Estimates from a network trained on simulations for known or invented materials (not calculations).

With ML-r2SCAN, we obtain for Hf₃Mn₄Ru₄Se₄Th (space group No. 160) an Im ε_inter at ħω = 3 eV of 16.1.